Machine-learning estimates, not calculations

At the surrogate r2SCAN level, Ca-site Ge with an adjacent Ca vacancy, q = 0 in fluorite CaF2 shows a kinetic barrier to long-range diffusion of 1.94 eV.
At the estimated HSE06 level, the +1 state of Al_i in monoclinic ZrO2 shows a kinetic barrier to long-range diffusion of 2.4 eV.
According to estimated HSE06, W migration by the interstitial mechanism in InGaZnO4 [P2/m] (ordered crystalline, charge +2) has a hopping barrier for long-range diffusion of 1.18 eV.
At the surrogate HSE06 level, migration of interstitial Cr in Y3Al5O12 [Ia-3d] (garnet, charge +3) shows a rate-limiting migration barrier of 1.2 eV.
According to ML-r2SCAN, migration of interstitial Ti in ZnSe [F-43m] (zinc-blende, charge +3) has a long-range migration barrier of 1.41 eV.
At the surrogate HSE06 level, interstitial Fe atoms, q = +2 in Ge (diamond-cubic) shows a migration energy of 0.5 eV.
According to ML-HSE06, interstitial Ta carrying total charge +2 in WS2 [P63/mmc] (bulk 2H) has an energy barrier for diffusion (excluding formation) of 1.43 eV.
At the surrogate r2SCAN level, P_O–V_O pair in the -1 charge state in hexagonal La2O3 shows a migration barrier of 2.69 eV.
At the ML-r2SCAN level, sulfur hopping via vacancies in Al [Fm-3m] (fcc, on Al's site, paired with a vacancy of Al) shows a diffusion barrier of 0.98 eV.
According to ML-estimated HSE06, mobile interstitial N in the +1 charge state in HfO2 [P21/c] (monoclinic) has a long-range migration barrier of 2.49 eV.
At the ML-HSE06 level, the -2 state of W_Be–V_Be pair in wurtzite BeO shows a migration energy of 2.53 eV.
At the ML-predicted HSE06 level, interstitial Sn atoms in the +2 charge state in ZnTe [F-43m] (zinc-blende) shows a hopping barrier for long-range diffusion of 0.97 eV.
At the ML-estimated r2SCAN level, the He interstitial in rock-salt TiN shows a hopping barrier for long-range diffusion of 0.89 eV.
At the estimated r²SCAN level, interstitial vanadium diffusion in β-gallium sesquioxide (q=+2) shows a migration barrier of 0.89 eV.
According to surrogate r2SCAN, Ag_Ga with a neighbouring V_Ga carrying total charge -5 in GaP (zinc-blende) has a diffusion barrier of 1.98 eV.
At the ML-predicted HSE06 level, Ge atom at an interstitial site with charge 0 in ZnS (zinc-blende) shows a migration energy of 0.73 eV.